Surrogate-model predictions

ML-predicted r2SCAN+rVV10 run on P4/mmm TiAl(101) on R-3m GeSb2Te4(0001) (remark: this method failed a lab check: work of separation) finished: work of separation per unit area = 1.19 J/m^2
ML-predicted r2SCAN+rVV10 run on tetragonal Hf₂Si (001) deposited on orthorhombic P (010) (remark: this method failed a lab check: work of separation) finished: work of separation per unit area = 3.17 J/m^2
ML-predicted r2SCAN+rVV10 run on hexagonal Zn (0001) deposited on tetragonal CoPt (100) finished: work of separation per unit area = 3.53 J/m^2
ML-predicted r2SCAN+rVV10 run on cubic ThTe (110) deposited on tetragonal MnF₂ (100) (remark: this method failed a lab check: work of separation) finished: work of separation per unit area = 1.37 J/m^2
ML-predicted r2SCAN+rVV10 run on P63/mmc Ti2AlC(0001) on Cmcm BaPdS2(110) (remark: this method failed a lab check: work of separation) finished: work of separation per unit area = 3.47 J/m^2
ML-predicted r2SCAN+rVV10 run on hexagonal Pt₂Si₃ (0001) deposited on trigonal Mg₄Ta₂O₉ (0001) (remark: this method failed a lab check: work of separation) finished: work of separation per unit area = 1 J/m^2
ML-predicted r2SCAN+rVV10 run on film of CoAl (110) on B-terminated MgB₂ (0001) (remark: this method has passed no lab check, and failed one on pairs that react) finished: interface separation energy = 4.77 J/m^2
ML-predicted r2SCAN+rVV10 run on tetragonal Ti₃Ge (101) deposited on cubic ScAl₃ (111) finished: work of separation per unit area = 2.9 J/m^2
ML-predicted r2SCAN+rVV10 run on orthorhombic YGe (001) deposited on cubic SrF₂ (110) (remark: this method failed a lab check: work of separation) finished: work of separation per unit area = 0.96 J/m^2
ML-predicted r2SCAN+rVV10 run on K(110) on SrO(110) (rock salt structure) (remark: this method failed a lab check: a work of adhesion's change between two substrates) finished: interface separation energy = 0.76 J/m^2
ML-predicted r2SCAN+rVV10 run on orthorhombic YSi (010) deposited on orthorhombic GeS (100) (remark: this method failed a lab check: work of separation) finished: work of separation per unit area = 1.48 J/m^2
ML-predicted r2SCAN+rVV10 run on tetragonal MoO₂ (001) deposited on cubic SrTe (100) (remark: this method failed a lab check: work of separation) finished: work of separation per unit area = 1.23 J/m^2
ML-predicted r2SCAN+rVV10 run on rhombohedral GeSb₂Te₄ (0001) deposited on orthorhombic BaGeO₃ (001) finished: work of separation per unit area = 0.28 J/m^2
ML-predicted r2SCAN+rVV10 run on TiN(001) on ZrO2(110) (polar orthorhombic hafnia structure) (remark: this method failed a lab check: a work of adhesion's change between two substrates) finished: interface separation energy = 1.32 J/m^2
ML-predicted r2SCAN+rVV10 run on tetragonal MgH₂ (110) deposited on TiO₂ (110) [P4₂/mnm] finished: work of separation per unit area = 1.61 J/m^2
ML-predicted r2SCAN+rVV10 run on Ibam V6Si5(110) on P63/mmc Zr2InN(0001) finished: work of separation per unit area = 4.06 J/m^2
ML-predicted r2SCAN+rVV10 run on trigonal Ti₆O (0001) deposited on cubic YRh₂ (111) finished: work of separation per unit area = 3.85 J/m^2
ML-predicted r2SCAN+rVV10 run on orthorhombic BaPd (111) deposited on tetragonal Pd₄S (100) finished: work of separation per unit area = 2.47 J/m^2
ML-predicted r2SCAN+rVV10 run on hexagonal Pt₂Si₃ (0001) deposited on trigonal ZrTe₂ (0001) finished: work of separation per unit area = 1.05 J/m^2
ML-predicted r2SCAN+rVV10 run on P63/mmc PtSn(10-10) on R-3m RbTmS2(0001) (remark: this method failed a lab check: work of separation) finished: work of separation per unit area = 0.41 J/m^2
ML-predicted r2SCAN+rVV10 run on Nb(110) on RuO2(101) (rutile structure) (remark: this method has passed no lab check, and failed one on pairs that react) finished: interface separation energy = 4.75 J/m^2
ML-predicted r2SCAN+rVV10 run on tetragonal WSi₂ (001) deposited on tetragonal CaO₂ (001) (remark: this method failed a lab check: work of separation) finished: work of separation per unit area = 4.99 J/m^2
ML-predicted r2SCAN+rVV10 run on orthorhombic InS (010) deposited on tetragonal AlInAs₂ (100) [zincblende (110)] finished: work of separation per unit area = 1.32 J/m^2
ML-predicted r2SCAN+rVV10 run on cubic TbHg (110) deposited on orthorhombic RbO (001) (remark: this method failed a lab check: work of separation) finished: work of separation per unit area = 0.4 J/m^2
ML-predicted r2SCAN+rVV10 run on cubic GdSb (100) deposited on cubic GaSb (100) (remark: this method failed a lab check: work of separation) finished: work of separation per unit area = 1.22 J/m^2
ML-predicted r2SCAN+rVV10 run on cubic Li (111) deposited on tetragonal CuBS₂ (103) (remark: this method failed a lab check: work of separation) finished: work of separation per unit area = 1.53 J/m^2
ML-predicted r2SCAN+rVV10 run on Im-3m Nb(111) on P-31m Ta2N(0001) finished: work of separation per unit area = 4.51 J/m^2
ML-predicted r2SCAN+rVV10 run on rhombohedral RbLaSe₂ (101̄4) deposited on cubic AlSb (110) finished: work of separation per unit area = 0.49 J/m^2
ML-predicted r2SCAN+rVV10 run on tetragonal Nb₄O₅ (101) deposited on hexagonal CdBr₂ (0001) (remark: this method failed a lab check: work of separation) finished: work of separation per unit area = 0.68 J/m^2
ML-predicted r2SCAN+rVV10 run on R3m GeTe(11-20) on R-3m KTbS2(10-14) finished: work of separation per unit area = 0.43 J/m^2
ML-predicted r2SCAN+rVV10 run on cubic NaH (100) deposited on tetragonal ZnGeP₂ (100) finished: work of separation per unit area = 0.32 J/m^2
ML-predicted r2SCAN+rVV10 run on Fd-3m LuRh2(100) on Fm-3m Ag(110) finished: work of separation per unit area = 2.8 J/m^2